ML-HSE predicts that the (131) surface of zinc cadmium oxide (Zn₅CdO₆) [C2/m] (from the bulk band edges) has a valence band maximum below the vacuum level of 5.7 eV. ML-r²SCAN+rVV10 gives LaCaO₂Br [P2₁/m] an enthalpy of formation of -3.2 eV per atom. ML-r²SCAN+rVV10 predicts that sodium bismuth sulfide (NaBiS₂) [Cmme] has an electron effective mass m* of 0.24 m_e. ML-r²SCAN gives strontium gallium oxide (SrGa₁₀O₁₆) [R3m] an isotopically pure average lattice thermal conductivity at room temperature (r2SCAN, BTE) of 2.5 W m⁻¹ K⁻¹. ML-r²SCAN gives a dilute solid solution of selenium in β-Co a solution energy relative to the elemental solute of 1.0 eV. ML-r²SCAN+U gives ordered Zr₀.₁₂₅Ti₀.₈₇₅V₂O₇ [R3̄] an effective mass of holes of 8 m_e. ML-HSE predicts that actinium gallium iridium oxide (AcGaIrO₆) [P312] has a high-frequency dielectric constant of 5.2. ML-r²SCAN predicts that the (001) surface of tin arsenide (Sn₃As) [Cmcm] has a work function φ of 4.3 eV. ML-r²SCAN+rVV10 with HSE06 band edges gives cubic Ca₃SnO (110) on a hexagonal boron nitride (0001) substrate a valence-band offset (film minus the substrate) of 5.1 eV. ML-r²SCAN gives chromium indium rhenium boride (Cr₃In₇Re₁₄B₄₈) [P6₃/mmc] a predicted electronic band gap of 0.0 eV. ML-r²SCAN gives CeFe9As4 [I4/mcm] an enthalpy of formation of -0.2 eV per atom. ML-r²SCAN predicts that intermetallic Ni₅BiHf₂ [Cmmm] has a G-modulus of 46 GPa. ML-r²SCAN predicts that Rh3Co2In3 [P-4] has a predicted electronic band gap of 0.0 eV. ML-r²SCAN predicts that bismuth niobium iridium oxide (Bi₃Nb₃IrO₁₄) [R3] has a predicted electronic band gap of 0.4 eV. ML-r²SCAN predicts that aluminum sulfide (Al₇S₁₀) [R32] (remark: without LO-TO splitting) has a highest phonon wavenumber at q = 0 (without LO–TO splitting) of 550 cm^-1. ML-r²SCAN+rVV10 gives vanadium (110) deposited on layered boron nitride-structured boron nitride (0001) (remark: this method failed a lab check) a work of separation W_sep of 0.9 J/m^2. ML-r²SCAN+rVV10 predicts that antifluorite potassium telluride (111) grown on tetragonal barium tungstate (001) (remark: this method failed a lab check) has a work of separation W_sep of 0.4 J/m^2. ML-r²SCAN with HSE06's shift predicts that amorphous indium-silicon-arsenic-selenium (8 at.% In, 8 at.% Si, 7 at.% As and 77 at.% Se) (remark: a learned potential made the glass; this method failed a lab check) has a predicted Eg (Tauc) of 1.5 eV. ML-r²SCAN gives Au₄SnTi₃Sc₄Ca₄ [F4̄3m] a predicted electronic band gap of 0.0 eV. ML-r²SCAN gives Sn₂Ti₄MgBaO₁₂ [I4/mmm] an electronic contribution to the dielectric constant from r2SCAN of 5.4. ML-r²SCAN gives the (110) surface of yttrium calcium oxide (YCaO₃) [Pnma] (from the bulk band edges) a valence band maximum below the vacuum level of 5.0 eV. ML-DD-RSH-CAM predicts that Mn on Al's site in Al2Ge5O13 [P42/nmc] (remark: further charges may be stable) has a trap level Et − Ev (0/−) of 3.9 eV. ML-r²SCAN+rVV10 predicts that silver bismuth nitride (Ag₇Bi₈N₉) [Pm] has a predicted electronic band gap of 0.0 eV. ML-r²SCAN with HSE06 band edges predicts that a VIr₃/aluminum antimonide (001) Schottky junction (remark: this method failed a lab check) has an n-type Schottky barrier of 1.1 eV. ML-r²SCAN gives ErNb2Fe9 [Cmmm] a Drude plasma frequency of 2.8 eV. ML-r²SCAN+rVV10 with HSE06 band edges predicts that I41md NbAs(103) on R-3m GeSb2Te4(0001) (remark: this method failed a lab check) has an n-type Schottky barrier of 0.0 eV. ML-r²SCAN+rVV10 gives bcc potassium (110) grown on orthorhombic strontium pyroniobate (010) (remark: this method failed a lab check) a work of separation W_sep of 0.7 J/m^2. ML-HSE06+SOC predicts that the interface of gallium antimonide with In₀.₈₇₅Ga₀.₁₂₅As₀.₁₂₅P₀.₈₇₅, (001) orientation, at the in-plane lattice constant of GaAs₀.₆₂₅Sb₀.₃₇₅ (remark: this method failed a lab check) has a conduction-band offset (second layer minus the first layer) of -0.5 eV. ML-r²SCAN+rVV10 predicts that amorphous Sb21Te33Se46 (remark: a learned potential made the glass) has an E-modulus of 19 GPa. ML-r²SCAN+rVV10 predicts that hexagonal Zr₅Al₃C (0001) grown on orthorhombic strontium zirconate (010) (remark: this method failed a lab check) has a work of separation W_sep of 2.1 J/m^2. ML-r²SCAN predicts that the (010) surface of lanthanum niobium nitride (LaNb₂N₄) [Cmcm] has a work function φ of 2.8 eV.